# Surrogate-model predictions for possibly hypothetical materials (not calculations)

* SmHf2Zr2Pd3F [R-3m]: ML-r2SCAN mean linear thermal expansion at 300 K 9.7 ppm/K
* Sr3SbN [P63/mmc], temperature: 300 K: ML-r2SCAN+rVV10 isotopically pure lattice thermal conductivity 2.76 W/(m K)
* AgAlSSe [I212121], temperature: 300 K: ML-r2SCAN+rVV10 isotopically pure lattice thermal conductivity 0.64 W/(m K)
* MnGe [P213]: ML-r2SCAN, quasi-harmonic to first order mean linear thermal expansion at 300 K by r2SCAN 27.0 10⁻⁶/K
* Y6Co2Bi [Immm]: ML-r2SCAN bulk modulus 55 GPa
* Y3SbS2 [C2/m]: ML-r2SCAN bulk modulus 82 GPa
* BaIn6Pd6Rh [I4mm]: ML-r2SCAN estimated band gap 0.00 eV
* Al (001)/ZnAl2O4 (001) stack: ML-r2SCAN+rVV10 with HSE06 band edges electron barrier 1.58 eV
* CsCeNb2O7 [P4/mmm]: ML-HSE06 estimated band gap 1.83 eV
* film of La0.8Sc0.2O1.5 on 1L-WS2: ML-r2SCAN with hybrid band edges (remark: a learned potential made the glass; this method failed a lab check) electron barrier 3.43 eV
* Bi (0001)/α-cristobalite-structured SiO2 (001) stack: ML-r2SCAN+rVV10 with HSE06 band edges electron barrier 3.04 eV
* CaF2 [Fm-3m], interstitial Mg: an ML model of the study of a defect (r2SCAN, against HSE06's band edges) (remark: further charges may be stable) defect's formation energy in mid-gap, under the growth that favours it -1.44 eV
* KYS2 [R-3m]: ML-r2SCAN and r2SCAN+rVV10 static permittivity 10.7
* a-Se54Ge38Sb8: ML-r2SCAN+rVV10 (remark: a learned potential made the glass) formation energy -0.14 eV/atom
* SrWO4 (101)/BaSnO3 (110) interface: ML-r2SCAN+rVV10 with HSE06 band edges valence offset (film less substrate) -0.64 eV
* Ba2MgBiSb [Cmc21], antimony vacancy defect (Vac_{Sb}), defect formation energy minimized over growth conditions: ML-r2SCAN+rVV10 with HSE06 band edges (remark: further charges may be stable) formation energy with Fermi level in mid gap 1.19 eV
* Cu4ZnS3 [C2], phosphorus substituting for sulfur (P_{S}), defect formation energy minimized over growth conditions: ML-r2SCAN+rVV10 with HSE06 band edges (remark: further charges may be stable) formation energy with Fermi level in mid gap 0.57 eV
* a-ZrO2-La2O3-SnO2 (molar ratio 61.1:27.4:11.5): ML-r2SCAN (remark: a learned potential made the glass) static dielectric constant 23.5
* MgAu2O4 [I41/amd]: ML-r2SCAN static permittivity 8.1
* CaS (100) grown on Mg (10-11): ML-r2SCAN+rVV10 (remark: this method failed a lab check) work of separation 0.64 J/m²
* CsPu3O9 [P2/m]: ML-r2SCAN energy of formation -2.71 eV per atom
* Ca2CdB6O12 [R-3], (01-15)-oriented surface, from the bulk band edges: ML-HSE06 ionization potential 7.96 eV
* AlO2 [P-3m1], O migration by the vacancy mechanism, charge: -2, path: the easiest: ML-r2SCAN+U+rVV10 on a learned potential's paths migration barrier 1.19 eV
* PbZr0.75Hf0.25O3/AgTaO3 on SrZrO3(001): an ML model of a dielectric-dependent hybrid + SOC (remark: this method failed a lab check) electron barrier from the first layer into the second -0.40 eV